Machine-learning estimates, not calculations

ML-estimated HSE06 run on 4H-silicon carbide [#186], substitutional chlorine impurity at the silicon site complexed with a substitutional scandium impurity at the silicon site (remark: shallow levels aren't counted) finished: (0/1-) charge transition level above the VBM = 2.44 eV
surrogate HSE06 run on hexagonal La2O3 [P-3m1], N on O's site next to interstitial Fe (remark: shallow levels aren't counted) finished: (7+/6+) charge transition level above the VBM = 1.07 eV
ML-HSE06 run on silicon, substitutional antimony complexed with a lithium interstitial (remark: shallow levels aren't counted) finished: (2+/0) charge transition level above the VBM = 0.99 eV
surrogate HSE06 run on θ-Al2O3 [C2/m], F on O's site next to Li on Al's site (remark: shallow levels aren't counted) finished: (1+/0) charge transition level above the VBM = 0.59 eV
surrogate HSE06 run on monoclinic HfO2 [P21/c], S on O's site next to interstitial K (remark: shallow levels aren't counted) finished: (7+/5+) charge transition level above the VBM = 0.73 eV